# Properties predicted by machine learning

With ML-r2SCAN meta-GGA, we obtain for Hf3RhIr2GaAl2 (Amm2) a spin-orbit-corrected cohesive energy E_coh of 6.11 eV atom⁻¹.
Calculations on the Cd-Ag-Pt compound Cd15Ag15Pt2 (Pm, monoclinic) with ML-r2SCAN meta-GGA yield a spin-orbit-corrected cohesive energy E_coh of 2.32 eV atom⁻¹.